Estimates, from a fitted model

Columns: ML-estimated refraction index; ML-estimated thermal conductivity k [W/(m K)]; ML-estimated Young's modulus [GPa]; ML-estimated Debye characteristic temperature [K]
Na3Li3Al2Cl12: 1.61 1.0 29.4 282
ordered Hf$_{0.6}$Ti$_{0.4}$PbO$_3$: 2.48 1.6 122 295
BrN: 1.95 2.0 11.1 117
GeH$_8$Cl$_6$N$_2$: 1.64 1.2 17.7 243
Rb$_2$Ni$_{0.85}$Cu$_{0.15}$S$_2$O$_{14}$H$_{12}$: 1.48 1.3 29.9 315
TeH$_8$Br$_6$N$_2$: 1.99 0.8 14.0 165
LiZnPF: 2.55 2.6 95 413
Rb2Co2Se3O12: 1.68 1.9 51 288
Mg$_2$Er$_4$Rb$_2$S$_5$O$_{16}$: 1.73 1.6 94 364
La$_{0.8}$Pr$_{0.2}$As: 3.46 1.7 99 264
FeNaPHO$_5$ (space group P$\bar{1}$, No. 2): 1.80 3.9 108 514
N$_2$H$_8$Cd$_2$Se$_3$O$_{12}$: 1.71 0.9 37.0 277
Ru$_3$V$_2$Cs$_2$CO$_{11}$ (space group P6$_3$/m, No. 176): 2.32 2.0 66 286
C$_{0.87}$Ge$_{0.13}$OS: 1.65 3.2 12.0 192
Ag$_3$SClO$_4$: 1.85 0.79 24.0 175
NaH$_6$ClO$_7$: 1.44 1.2 26.2 355
K3FeC6O6: 1.64 2.5 40.6 331
NaKSeO$_4$ (space group P31c, No. 159): 1.52 1.5 42.1 316
Cs$_2$Sr$_2$S$_3$O$_{12}$: 1.56 1.1 38.4 263
Ca9SmScGe3O6: 2.74 1.4 114 438
CaIF: 1.85 2.3 36.2 207
MgClF (space group P4/nmm): 1.57 5.6 76 432
LiCrSi$_{1.7}$Se$_{0.3}$O$_6$: 1.81 3.7 182 684
Na2Ni2Mo3O12 (space group P213): 1.90 2.6 80 386
KCl$_{0.8}$Br$_{0.2}$: 1.51 3.6 22.3 214
Nd2Al5GaP8: 3.22 2.6 107 407
Zn$_2$Al$_2$MnO$_7$: 2.04 3.7 214 605
ZnSn(BO3)2: 1.84 7.1 199 564
Ni$_2$Al$_3$Na$_4$F$_{17}$: 1.35 2.8 90 498
LiKSeO$_4$: 1.51 1.6 38.3 312
WInBrO$_4$: 1.89 2.3 56 232
Sr$_{0.8}$Ca$_{0.2}$SiO$_3$: 1.65 1.9 122 513